Machine-learning estimates, not calculations

Pnma SrCaSi(001) on R-3m NaYS2(10-14) was studied in estimated r2SCAN+rVV10, where its separation work equals 0.91 J/m².
a Bi$_2$O$_2$Se(112)/Ca$_3$SiO(110) junction was studied in estimated r2SCAN+rVV10, where its separation work equals 1.71 J/m².
a cubic ZnS(110)/Au$_2$O$_3$(110) junction was studied in estimated r2SCAN+rVV10, where its separation work equals 1.91 J/m².
Within estimated r2SCAN+rVV10, rhombohedral BaSnF₆(112̄0) covered by hcp Os(0001) (remark: this method failed a lab check: work of separation) is found to have a separation work of 0.55 J/m².
a Rh$_2$P(111)/Lu(10$\bar{1}$0) junction was studied in estimated r2SCAN+rVV10, where its separation work equals 3.64 J/m².
Within estimated r2SCAN+rVV10, a Ti$_2$AlC(0001)/CaMg$_2$N$_2$(0001) junction (remark: this method failed a lab check: work of separation) is found to have a separation work of 1.32 J/m².
a PdSi(011)/W$_2$B(101) junction was studied in estimated r2SCAN+rVV10, where its separation work equals 4.31 J/m².
Within estimated r2SCAN+rVV10, a Mg(0001)/Sc$_2$C(10$\bar{1}$0) junction is found to have a separation work of 1.53 J/m².